Surrogate-model predictions for possibly hypothetical materials (not simulated directly).

ML-HSE06 run on half-Heusler NiYSb, H interstitial (H_i) (remark: further charges may be stable) finished: (0/+1) charge transition level above the VBM = 0.31 eV
ML-r2SCAN run on PrNiAs2 (praseodymium nickel arsenide) (space group P21/m) finished: bulk modulus K = 99 GPa
ML-r2SCAN run on Pd2Sb (palladium antimonide) (space group Pnma), (001) slab finished: E_surf = 0.85 J/m^2
ML-HSE06 run on B7H10Al3FNO12Ac3 (space group P-1), H vacancy (remark: further charges may be stable) finished: (-1/0) charge transition level above the VBM = 4.19 eV
an ML model of a dielectric-dependent hybrid + SOC run on Sr0.5Ca0.5Hf0.25Sn0.75O3/KNbO3 on KTaO3(001) (remark: this method failed a lab check) finished: electron barrier from Sr0.5Ca0.5Hf0.25Sn0.75O3 into KNbO3 = -1.96 eV
ML-r2SCAN run on TaLaNaKO5 (space group P4/nmm) finished: static dielectric constant ε_0 = 13.0
ML-r2SCAN run on V3CAu (space group Cmcm) (remark: without LO-TO splitting) finished: highest-frequency Γ mode without LO–TO splitting = 671 1/cm
an ML model of a dielectric-dependent hybrid + SOC run on LaScO3/LaxY1−xScO3 (x = 0.5) interface, strained to SrTiO3 (001) (remark: this method failed a lab check) finished: hole barrier from LaScO3 into La0.5Y0.5ScO3 = 0.01 eV
ML-r2SCAN+rVV10 with HSE06 band edges run on WO3(001) covered by Sc2C(01-11) (remark: this method failed a lab check) finished: Schottky barrier to the conduction band = -0.94 eV
ML-r2SCAN run on intermetallic Sr4MnAgAu6 (space group C2/m) finished: shear modulus μ = 21.5 GPa
an ML model of a dielectric-dependent hybrid + SOC run on β-(AlxGa1−x)2O3 (x = 0.125)/β-AlxIn1−xGaO3 (x = 0.5) interface, strained to β-Al0.25In0.5Ga1.25O3 (001) (remark: this method failed a lab check) finished: hole barrier from β-Al0.25Ga1.75O3 into β-Al0.5In0.5GaO3 = -0.10 eV
ML-HSE06, on the structure from r2SCAN+U run on Ta2Ni4O9 (tantalum nickel oxide) (space group P-3c1) finished: electronic contribution to the relative permittivity at the HSE06 level = 4.60
an ML model of a dielectric-dependent hybrid + SOC run on KTaxNb1−xO3 (x = 0.75)/SrHfO3 interface, strained to KNbO3 (001) (remark: this method failed a lab check) finished: hole barrier from KTa0.75Nb0.25O3 into SrHfO3 = 0.26 eV
ML-r2SCAN+rVV10 with HSE06 band edges run on P63/mmc WSe2(0001) on I4/m CsAgO(110) finished: hole barrier from WSe2 into CsAgO = -0.23 eV
ML-PBEsol run on Al21Cu14Ge5 (aluminum copper germanide) (space group P63/mmc) finished: intrinsic resistivity at 300 K = 17.3 μΩ-cm
ML-HSE06 + SOC run on InAs/In0.1875Al0.8125As0.1875Sb0.8125 on In0.5Al0.5Sb(001) (remark: this method failed a lab check) finished: hole barrier from InAs into In0.1875Al0.8125As0.1875Sb0.8125 = -0.07 eV